Surrogate-model predictions for materials that may not exist.

When the (001) surface of Sr2LaNbS6 (C2/m) (from the bulk band edges) is calculated with ML-hybrid DFT (HSE06), the IP is 4.79 eV.
When Pm-3m Ca3BiN(110) on P43212 ZnP2(001) is calculated with ML-r²SCAN+rVV10 (remark: this method failed a lab check), the work of separation is 0.86 J/m2.
When LiMo2N3 (P6_322) is calculated with ML-DFT (r2SCAN), the r2SCAN high-frequency relative permittivity is 14.9.
When Hf3NNbOs2 (Fd-3m) is calculated with ML-DFT (r2SCAN), the predicted bandgap is 0.00 eV.
We ran ML-r²SCAN+rVV10 on 2L-ThLaTe6 (remark: this method failed a lab check) and found that its work of separation is 0.364 J/m2.
We ran ML-DFT (r2SCAN) on the (201) face of AgNbZn (Cmme) and found that its surface energy γ is 1.54 J/m2.
When a dilute Zn solute in Mn (manganese metal) (P4_132) is calculated with ML-DFT (r2SCAN), the dissolution energy from the elemental solute is -0.16 eV.
We ran ML-DFT (r2SCAN) on the (10-10) surface of Ba3Al7Ag2Pt8 (P-3m1) and found that its work function Φ is 3.20 eV.
We ran ML-DFT (r2SCAN) on PdRu3 (Pnma) and found that its plasma frequency is 4.91 eV.
We ran ML-DFT (r2SCAN) on Bi2O6Ru (Cm) (at 300 K) and found that its k_L (no isotope scattering) is 2.26 W/mK.
When Ce3Mn4Si4 (Immm) is calculated with ML-DFT-PBEsol, the shear modulus is 58 GPa.
When Zn0.53Ga0.28In0.19O1.235 glass is calculated with ML-DFT (r2SCAN) (remark: a learned potential made the glass), the static relative permittivity ε_r is 13.1.